Ag₂CdSiO₄ (I-42m, tetragonal), (114) slab | ML-r²SCAN+rVV10 | γ_surf: 0.92 J m⁻²
tetragonal W₅Si₃(100)/orthorhombic Si₂CN₄(100) | ML-r²SCAN+rVV10 with HSE06 band edges (remark: this method failed a lab check) | electron Schottky barrier: 3.09 eV
CrTi₃(PO₄)₆ (R3, rhombohedral) | ML-DFT-r2SCAN | formation energy from the elements: -2.53 eV atom⁻¹
Gd₅Si₃/Ge(110) contact | ML-DFT-r2SCAN | interface energy per unit area: -0.72 J m⁻²